Rough figures, taken from calculations and perturbed at random

compound, space group, system, functional, remark, result
alpha-quartz SiO2, P3221, complex of P substituting for Si and a single Mg atom replacing Si at nearest-neighbour separation, approximate HSE06, the host may rearrange around Mg_Si–P_Si(+2); the host may rearrange around Mg_Si(+1); a lower state of Mg_Si(+1) may be missing, binding energy for Mg_Si(+1) + P_Si(+1) → Mg_Si–P_Si(+2) 0.44 eV
SiC, P63mc, "N hopping via vacancies, 4H, on C's site, paired with a vacancy of C, charge -1", approximate r2SCAN, -, rate-limiting migration barrier (within the (0 0 1) plane) 3.82 eV
θ-Al2O3, C2/m, vacancy of Al next to interstitial H, approximate HSE06, -, binding energy of the neutral pair 5.74 eV
zinc-blende ZnS, F-43m, H at an interstitial site and Cl substituting for S side by side, approximate HSE06, Cl_S–H_i(+2) is lower with its parts further apart, binding energy (attraction positive) for Cl_S(+1) + H_i(+1) → Cl_S–H_i(+2) -0.78 eV
HfZrO4, Pc, "Al on the Zr sublattice immediately neighbouring Ga occupying one Hf site, an ordered alloy", approximate HSE06, the host may rearrange around Al_Zr–Ga_Hf(0), binding energy (positive if they attract) (Al_Zr(0) + Ga_Hf(0) → Al_Zr–Ga_Hf(0)) 1.48 eV
LiTaO3, -, "-1 state of Cl atom at an interstitial site, rhombohedral", approximate r2SCAN, In r2SCAN another form that isn't compact lies up to 0.3 eV below the one that the barrier counts from, diffusion barrier (in all three dimensions) 1.22 eV
HfSiO4, I41/amd, "Pd_int with charge +2, zircon-type", approximate r2SCAN, -, diffusion barrier (along [0 0 1]) 1.03 eV
BeO, P63mc, "B on interstitial sites carrying total charge +3, wurtzite", approximate HSE06, "r2SCAN's barrier changed by +0.32 eV from the smaller supercell to the larger, so it may not be converged in the cell's size", diffusion barrier (in all three dimensions) 1.62 eV
GeO2, P3121, "C hopping via vacancies, α-quartz, on O's site, paired with a vacancy of O, charge 0, unpaired electrons: 2", approximate r2SCAN, -, migration barrier (in all three dimensions) 2.71 eV
CaF2, -, "mobile interstitial Co with charge +2, fluorite-type, unpaired electrons: 3", approximate r2SCAN, "By the program's test, r2SCAN's top is a crossing of two electronic states, and not a smooth saddle", hopping barrier for long-range diffusion (in all three dimensions) 2.9 eV
zinc-blende ZnTe, -, Cl on Te's site next to a vacancy of Zn, approximate HSE06, -, fixed-charge binding energy (q = 0) 1.09 eV
bixbyite In2O3, -, nearest-neighbour configuration of the O interstitial and the Ti_In substitutional defect, approximate HSE06, -, binding energy of the -1 complex 1.13 eV